Estimates only: a machine-learned model predicted what each named method would give, and no value below is a calculation or measurement. Some random noise has been added.

If estimated r²SCAN+rVV10 is used for the Mg(0001)-on-HfO2(-111) (baddeleyite type) interface carrying 0.80 ML of oxygen (remark: this method failed a lab check: a work of adhesion's change between two substrates), the resulting interfacial work of separation (both surfaces relaxed, impurity retained by the one that binds it more strongly) is 2.24 J m-2.
For an interface holding manganese at a coverage of 0.20 ML between Pt(111) and monoclinic tungsten trioxide-structured WO3(010) (remark: not checked against measurements), the relaxed work of adhesion at the estimated r²SCAN level of theory is about 0.5 J m-2.
In estimated r²SCAN+rVV10, the film-substrate work of separation (including relaxation, with the impurity remaining on the surface where it is more stable) associated with the La(111)-on-Hf-terminated aluminium diboride-structured HfB2(0001) interface carrying chlorine at an areal density of 10.5 nm^-2 (remark: this method has passed no lab check, and failed one on pairs that react) is about 1.1 J m-2.
Estimated r²SCAN+rVV10 | the Nb(110)/CuAl2-structured Ta2B(101) boundary decorated with nitrogen at a dose of 3.4e14 cm^-2 (remark: this method has passed no lab check, and failed one on pairs that react) | work of adhesion (energy per area to part the interface into relaxed surfaces, leaving the impurity where the energy is lower) | about 4.48 J m-2
